K3AcBi2S6 in C2/m was studied in ML-r²SCAN+rVV10, where its estimated dE_g/d ln V equals -0.37 eV.
Within ML-r²SCAN+rVV10, C8H6BrN3O in C2/c is found to have an estimated dE_g/d ln V of 1.43 eV.